Machine-learned estimates follow: all values approximate what the named method would give, and none is a calculation or measurement. Some random noise has been added.

The impurity-modified work of separation for the Ir(001)-on-Al2O3(100) (β-gallia structure) interface carrying Cl at 13.8 atoms per nm² (remark: not checked against measurements), according to ML-predicted r2SCAN, is 0.0 J/m².
For Al on the Si sublattice at the interface that Si(110) forms with ErSb (rock salt) (remark: an idealized interface), the ML-predicted r2SCAN minimum segregation energy (interface minus semiconductor interior, at the most favourable site) is about -1.3 eV.
In the ML-predicted r2SCAN+rVV10 description of the interface between Au(001) and CrB-type TaB(101) containing C at a dose of 6.4e14 cm^-2 (remark: this method has passed no lab check, and failed one on pairs that react), the relaxed separation energy per unit area is 2.1 J/m2.
The ML-predicted r2SCAN functional places the film-substrate work of separation (including relaxation, with the impurity remaining on the surface where it is more stable) for the Ir(111)/B-ended aluminium diboride-type VB2(0001) boundary decorated with 1.3e15 atoms/cm² of C (remark: not checked against measurements) at about 2.6 J/m2.
Turning to the nearest-neighbour pair of Hf substituting for Zn and the Sb-on-S substitution in zinc-blende ZnS, the ML-predicted HSE06 neutral-pair binding energy (positive when the pair is more stable than its separate neutral parts) amounts to 3.07 eV.
Entry for the Fe interstitial at the PdH/Ge(110) interface (remark: an idealized interface): ML-predicted r2SCAN solute segregation energy (energy with the dopant at its preferred interface site less that with it in the semiconductor) = -2.1 eV.
ML-predicted r2SCAN | Nb(110) on Pb-ended tetragonal perovskite-type PbTiO3(100) with 3.1 S atoms per square nanometre between them (remark: not checked against measurements) | work of adhesion (energy per area to part the interface into relaxed surfaces, leaving the impurity where the energy is lower) | 0.0 J/m2
For the segregation energy (negative when the best interface site is more stable than a site inside the semiconductor) of substitutional Te on the Si site sitting between the Sr film and the Si(110) surface (remark: an idealized interface), ML-predicted r2SCAN yields -4.7 eV.
Using ML-predicted HSE06, we find that the defect-defect binding energy for one Sr atom in place of a host Si atom directly beside Ru on the Si sublattice in Si (Fd-3m) (remark: all defects neutral) is about 1.72 eV.
In this work, the complex binding energy (sum of the two neutral formation energies minus that of the neutral pair) for SiGe with the Re_Si substitutional defect sitting right next to Ag on the Ge sublattice at the ML-predicted HSE06 level is about 1.0 eV.
Density functional theory with ML-predicted r2SCAN puts the segregation energy (dopant energy at the best interface site minus that inside the semiconductor) for LaPb3 on Ge(001) with substitutional In at the interface (remark: an idealized interface) at -1.3 eV.
Our ML-predicted r2SCAN estimate of the interfacial segregation energy (energy at the preferred interface site, taking the semiconductor interior as zero) for In substituting for Si at the interface that Si(111) forms with Hf3Si2 (U3Si2 type) (remark: an idealized interface) is -0.94 eV.
We consider the W(110)/WSi2(101) (molybdenum disilicide structure) boundary decorated with 3.7 F atoms per square nanometre (remark: this method has passed no lab check, and failed one on pairs that react), for which the ML-predicted r2SCAN+rVV10 relaxed separation work (lower of the values for leaving the impurity on the film or on the substrate) is 2.6 J/m2.
For substitutional Si on the In site in the first coordination shell of the V_In defect in In2O3 (Ia-3), the ML-predicted HSE06 pair binding energy (energy of the isolated neutral defects minus that of the neutral pair) is 2.4 eV.
Our ML-predicted HSE06 estimate of the trap binding energy (last interstitial only, all species neutral, positive if trapped) for one Nb atom in an interstitial position attached to a vacant site bordered by three Si in substitutional positions in germanium is about 3.56 eV.
ML-predicted HSE06 | one Zn atom in an interstitial position held at the vacancy-dopant cluster Te3V in germanium | attachment energy (one extra neutral interstitial joining a neutral cluster, positive if bound) | 1.8 eV
As for F at a site normally held by O immediately neighbouring Sn occupying one Al site in α-Al2O3, the neutral-pair binding energy with ML-predicted HSE06 comes out at 0.1 eV.
